Estimated by a model fitted to DFT

{"formula": "Al2O3", "sg": "C2/m", "case": "Fe migration by the interstitial mechanism, θ-phase, charge 0", "xc": "ML-predicted r2SCAN", "migration barrier [eV]": 0.14}
{"formula": "polar orthorhombic HfO2", "case": "Bi on interstitial sites in charge state 0", "xc": "surrogate r2SCAN", "long-range migration barrier [eV]": 1.35}
{"formula": "4H-SiC", "case": "As_C with a neighbouring V_C [-1]", "xc": "surrogate HSE06", "migration barrier [eV]": 4.42}
{"formula": "ZnS", "case": "Nb on Zn moving with a neighbouring V_Zn, q = +1, zinc-blende", "xc": "estimated HSE06", "migration barrier [eV]": 1.77}
{"formula": "AlAs", "sg": "F-43m", "case": "-1 state of diffusing Sb interstitials, zinc-blende", "xc": "ML-estimated HSE06", "kinetic barrier to long-range diffusion [eV]": 1.05}
{"formula": "CaF2", "case": "As_F + V_F complex carrying total charge -1, fluorite-type", "xc": "estimated HSE06", "hopping barrier for long-range diffusion [eV]": 2.44}
{"formula": "C", "case": "Ni(C) diffusing via V(C) in the +2 charge state, diamond-cubic", "xc": "ML-estimated r2SCAN", "migration barrier [eV]": 6.73}
{"formula": "Sc2O3", "sg": "Ia-3", "case": "F_O bound to a nearest-neighbour O vacancy with charge +3, bixbyite", "xc": "ML-predicted HSE06", "migration enthalpy [eV]": 0.99}
{"formula": "GeO2", "case": "interstitial C atom in charge state 0, rutile", "xc": "estimated HSE06", "long-range migration barrier [eV]": 1.82}
{"formula": "monoclinic ZrO2", "case": "As_O-V_O pair in charge state +1", "xc": "estimated HSE06", "migration enthalpy [eV]": 2.57}